Estimated by a model fitted to DFT

Compound, Symmetry, Case, Theory, Remark, Result
rutile SnO2, -, Mg at the Sn position neighboring Be at the Sn position, ML-HSE06 hybrid DFT, shallow levels aren't counted, (-1/0) defect level above the top of the valence band 1.19 eV
cubic diamond (C), -, Cr interstitial neighboring interstitial C, estimated HSE06 hybrid DFT, shallow levels aren't counted, (+1/+2) defect level above the top of the valence band 0.77 eV
tetragonal SrTiO3, I4/mcm, Be on Ti's site next to Hf on Ti's site, surrogate HSE06 hybrid DFT, shallow levels aren't counted, (0/+1) defect level above the top of the valence band 0.48 eV
diamond cubic Si, Fd-3m, Cr interstitial neighboring vanadium at a substitutional site, ML-estimated HSE06 hybrid DFT, shallow levels aren't counted, (0/+1) defect level above the top of the valence band 0.61 eV
cubic Sc2O3, Ia-3, Sn at the Sc position neighboring Sn at the Sc position, ML-predicted HSE06 hybrid DFT, shallow levels aren't counted, (0/+2) defect level above the top of the valence band 4.03 eV
h-BN, -, Zn at the B position neighboring O at the N position, ML-HSE06 hybrid DFT, shallow levels aren't counted, (0/+1) defect level above the top of the valence band 0.38 eV
cubic Y2O3, Ia-3, K on Y's site next to interstitial O, surrogate HSE06 hybrid DFT, shallow levels aren't counted, (-2/-1) defect level above the top of the valence band 1.67 eV
wurtzite ZnO, P63mc, I on O's site next to Li on Zn's site, ML-HSE06 hybrid DFT, shallow levels aren't counted, (+2/+3) defect level above the top of the valence band 0.31 eV
molybdenite (MoS2), P6_3/mmc, Zr at the Mo position neighboring C at the Mo position, estimated HSE06 hybrid DFT, shallow levels aren't counted, (-2/-1) defect level above the top of the valence band 0.27 eV
zinc blende SiC, -, H at the Si position neighboring Al at the Si position, ML-estimated HSE06 hybrid DFT, shallow levels aren't counted, (-1/0) defect level above the top of the valence band 0.5 eV
HfO2, Pca21, Mg on Hf's site next to Re on Hf's site, ML-estimated HSE06 hybrid DFT, shallow levels aren't counted, (-5/-4) defect level above the top of the valence band 5.51 eV
alpha-quartz GeO2, P3_121, N interstitial neighboring Cd at the Ge position, surrogate HSE06 hybrid DFT, shallow levels aren't counted, (-1/0) defect level above the top of the valence band 2.73 eV
theta-Al2O3, -, Na at the Al position neighboring Hf at the Al position, ML-predicted HSE06 hybrid DFT, shallow levels aren't counted, (-1/0) defect level above the top of the valence band 1.14 eV
zinc blende ZnSe, -, Ni at the Zn position neighboring Cl at the Se position, ML-HSE06 hybrid DFT, shallow levels aren't counted, (-1/0) defect level above the top of the valence band 1.95 eV
monoclinic ZrO2, P2_1/c, Ge at the Zr position neighboring Ba at the Zr position, estimated HSE06 hybrid DFT, shallow levels aren't counted, (-2/0) defect level above the top of the valence band 1.85 eV
hexagonal La2O3, -, Ga at the O position neighboring Ca at the La position, ML-HSE06 hybrid DFT, shallow levels aren't counted, (-4/-3) defect level above the top of the valence band 4.96 eV
α-quartz SiO2, P3_221, Li at the Si position neighboring Ca at the Si position, ML-estimated HSE06 hybrid DFT, shallow levels aren't counted, (-4/-3) defect level above the top of the valence band 5.25 eV
w-AlN, -, Na interstitial neighboring Sn at the Al position, ML-HSE06 hybrid DFT, shallow levels aren't counted, (-2/-1) defect level above the top of the valence band 5.5 eV
ordered Hf0.5Zr0.5O2, Pc, "Si at the O position neighboring Sc at the Zr position, ordered alloy structure", ML-estimated HSE06 hybrid DFT, shallow levels aren't counted, (-3/-1) defect level above the top of the valence band 3.7 eV
diamond-cubic Ge, Fd-3m, vanadium interstitial neighboring Al at a substitutional site, ML-estimated HSE06 hybrid DFT, shallow levels aren't counted, (0/+1) defect level above the top of the valence band 0.53 eV
CaF2, Fm-3m, Na at the Ca position neighboring Ag at the Ca position, ML-predicted HSE06 hybrid DFT, shallow levels aren't counted, (-1/0) defect level above the top of the valence band 1.6 eV
cubic GaP, -, C interstitial neighboring Cl at the P position, ML-estimated HSE06 hybrid DFT, shallow levels aren't counted, (-2/-1) defect level above the top of the valence band 2.22 eV
2H-WS2, P63/mmc, N on S's site next to Ti on W's site, ML-HSE06 hybrid DFT, shallow levels aren't counted, (-3/-2) defect level above the top of the valence band 1.41 eV
zinc blende ZnTe, -, Mn interstitial neighboring Ti at the Zn position, surrogate HSE06 hybrid DFT, shallow levels aren't counted, (+2/+3) defect level above the top of the valence band 0 eV
rutile TiO2, P4_2/mnm, Ta at the Ti position neighboring Nb at the Ti position, ML-HSE06 hybrid DFT, shallow levels aren't counted, (0/+1) defect level above the top of the valence band 3.15 eV
InGaZnO4, P2/m, "Ga on the In site neighboring B at the Zn position, ordered alloy structure", surrogate HSE06 hybrid DFT, shallow levels aren't counted, (+1/+2) defect level above the top of the valence band 0.03 eV
sphalerite (ZnS), -, P at the Zn position neighboring Hf at the Zn position, ML-HSE06 hybrid DFT, shallow levels aren't counted, (+1/+3) defect level above the top of the valence band 1.34 eV
MgO, Fm-3m, interstitial O neighboring a Mn interstitial, ML-predicted HSE06 hybrid DFT, shallow levels aren't counted, (0/+1) defect level above the top of the valence band 3.83 eV
Cu2O, Pn-3m, Ga on Cu's site next to Zn on Cu's site, estimated HSE06 hybrid DFT, shallow levels aren't counted, (0/+1) defect level above the top of the valence band 1.61 eV
rhombohedral LaAlO3, -, In at the La position neighboring Ga at the Al position, ML-estimated HSE06 hybrid DFT, shallow levels aren't counted, (+1/+2) defect level above the top of the valence band 0.17 eV
cubic BAs, F-43m, Te at the As position neighboring Cl at the As position, ML-estimated HSE06 hybrid DFT, shallow levels aren't counted, (-1/+1) defect level above the top of the valence band 1.82 eV
zinc-blende CdTe, F-43m, F on Te's site next to interstitial Ni, ML-HSE06 hybrid DFT, shallow levels aren't counted, (-1/+1) defect level above the top of the valence band 1.39 eV